Machine-learning estimates for materials that may not exist (not simulated directly):

Within ML-r²SCAN+rVV10, amorphous As$_{0.06}$Te$_{0.52}$Se$_{0.42}$ (remark: a learned potential made the glass) is found to have an E-modulus of 16.9 GPa. amorphous Ge$_{0.88}$Sb$_{0.12}$ was studied in ML-r²SCAN+rVV10 (remark: a learned potential made the glass), where its E-modulus equals 68 GPa. Within ML-r2SCAN meta-GGA, Fe$_{0.59}$Co$_{0.3}$P$_{0.11}$ glass (remark: a learned potential made the glass; the modulus is about 15% above a fully relaxed glass's) is found to have an E-modulus of 152 GPa. Within ML-r2SCAN meta-GGA, amorphous Co72Ni20Fe8 (remark: a learned potential made the glass; the modulus is about 15% above a fully relaxed glass's) is found to have an E-modulus of 153 GPa.